Estimates, from a fitted model

Typical value at room temperature, ML-estimated C_13 of YNi2Sn0.03B2C0.97 (space group I4/mmm): 175 GPa
Bear in mind that GeC has an ML-estimated elastic constant c13 of 90 GPa.